# Estimates from a network trained on simulations for known or invented materials (not first-principles results)

ML-r²SCAN gives KSrAs in P4/nmm a direction-averaged phonon thermal conductivity of the isotopically pure crystal at 300 K from the Boltzmann transport equation with r2SCAN of 1.26 W/(m·K).